crystal  functional  remark  predicted Tauc gap [eV]
amorphous B2O3–HfO2–ZrO2 (31.6 mol% B2O3, 55.3 mol% HfO2, 13.2 mol% ZrO2)  ML-r²SCAN with HSE06's shift  a learned potential made the glass; this method failed a lab check  5.7
amorphous SnO2–GeO2–ZnO (71 mol% SnO2, 19 mol% GeO2, 10 mol% ZnO)  ML-r²SCAN with HSE06's shift  a learned potential made the glass; this method failed a lab check  2.4